ML estimates for real and hypothetical materials (not first-principles results):

ML-r2SCAN+rVV10 predicts that Cu₅Ge₂Se₇ (C2) has a DOS at the Fermi level of 0.36 per eV per atom. ML-r2SCAN gives Co₃GaZr₂ (P6₃/mmc) a DOS at the Fermi level of 0.66 per eV per atom. ML-r2SCAN gives Au₃Hf₂Rh₃ (Pmmm) a DOS at the Fermi level of 0.13 per eV per atom. ML-r2SCAN predicts that In₃Pd₄SnSr₂ (P4̄m2) has a DOS at the Fermi level of 0.46 per eV per atom. ML-r2SCAN predicts that BaZn6In (R-3m) has a DOS at the Fermi level of 0.34 per eV per atom. ML-r2SCAN gives Al₃Ir₂Sc₃ (P6̄2m) a DOS at the Fermi level of 0.54 per eV per atom. ML-r2SCAN gives SnAg2Cd4 (I4/mmm) a DOS at the Fermi level of 0.28 per eV per atom. ML-r2SCAN predicts that SrYZn₁₀ (Pmmm) has a DOS at the Fermi level of 0.31 per eV per atom.